The following values are all machine-learning estimates of the named functional's results, rather than calculations or measurements. Some random noise has been added.

Note on RuAl(110) deposited over a sheet density of 1.4e15 carbon atoms per cm² on orthorhombic perovskite-type LaScO<sub>3</sub>(001) (remark: not checked against measurements): relaxed work of separation (impurity left on the energetically preferred surface) with estimated r²SCAN is 0.9 J/m2.
Next is the Bi(0001)/Al<sub>2</sub>O<sub>3</sub>(0001) (corundum type) interface with hydrogen impurities at 8.8e14 cm⁻² (remark: not checked against measurements), where estimated r²SCAN puts the film-substrate work of separation (including relaxation, with the impurity remaining on the surface where it is more stable) at 0.0 J/m2.
As for the W(110)/delafossite-type PtCoO<sub>2</sub>(11-20) interface with boron at a coverage of 1/2 ML (remark: this method has passed no lab check, and failed one on pairs that react), the work of adhesion (energy per area to part the interface into relaxed surfaces, leaving the impurity where the energy is lower) with estimated r2SCAN+rVV10 comes out at 3.81 J/m2.
With exchange and correlation described by estimated r²SCAN, the work of separation (relaxed, with the impurity staying on whichever surface gives the lower energy) for a layer of W(110) on a substrate of rutile-type IrO<sub>2</sub>(100) with a sheet density of 1.4e15 sulfur atoms per cm² sandwiched between them (remark: not checked against measurements) is 0.6 J/m2.
When a layer of Re(0001) on a substrate of ZrO<sub>2</sub>(-111) (baddeleyite type) with 4.5e14 fluorine atoms per square centimetre sandwiched between them (remark: this method failed a lab check: a work of adhesion's change between two substrates) is treated with estimated r2SCAN+rVV10, the relaxed separation work (lower of the values for leaving the impurity on the film or on the substrate) is about 1.45 J/m2.
For Al-terminated 211 MAX-type Ti<sub>2</sub>AlN(0001) covered first with 7.5 atoms of phosphorus per square nanometre and then with Cd(0001) (remark: this method has passed no lab check, and failed one on pairs that react), we find the estimated r2SCAN+rVV10 relaxed interfacial work of separation to be 0.78 J/m2.
We report the estimated r²SCAN work of separation after relaxation for the interface between Ni(111) and ZrO<sub>2</sub>(001) (baddeleyite type) containing 2.5e14 atoms/cm² of sulfur (remark: not checked against measurements) as 0.6 J/m2.
Next is paratellurite-type TeO<sub>2</sub>(101) covered first with 4.6e14 fluorine atoms per square centimetre and then with Ti(0001) (remark: not checked against measurements), where estimated r²SCAN puts the relaxed adhesion energy (work per area to split the interface, minimized over which surface keeps the impurity) at 4.47 J/m2.
The value we adopt for the estimated r2SCAN+rVV10 relaxed film-substrate work of separation of In<sub>2</sub>O<sub>3</sub>(110) (bixbyite type) covered first with 3.4e14 sulfur atoms per square centimetre and then with AgMg(110) (remark: this method failed a lab check: a work of adhesion's change between two substrates) is about 1.76 J/m2.
The work of separation (relaxed, with the impurity staying on whichever surface gives the lower energy) obtained with estimated r2SCAN+rVV10 for the Ni(111)/zircon-type ZrSiO<sub>4</sub>(101) interface with 3.4 fluorine atoms per square nanometre (remark: this method failed a lab check: a work of adhesion's change between two substrates) is 1.15 J/m2.
The work of separation after relaxation obtained with estimated r²SCAN for B-type pentoxide-type Nb<sub>2</sub>O<sub>5</sub>(111) coated with Sn(100), with 7.9 atoms of fluorine per square nanometre at the boundary (remark: not checked against measurements) is 0.81 J/m2.
For a layer of In(101) on a substrate of fluorite-type CoSi<sub>2</sub>(110) with 9.0 atoms of sulfur per square nanometre sandwiched between them (remark: not checked against measurements), the estimated r²SCAN work of separation after relaxation is 0.85 J/m2.
Estimated relaxed work of separation (cost per unit area of detaching the film, with the impurity on the more favourable face) for Pd(111) on rhombohedral MoB2-type MoB<sub>2</sub>(10-14) with zirconium at 14.3 atoms per nm² between them (remark: not checked against measurements) (estimated r²SCAN): about 4.29 J/m2.
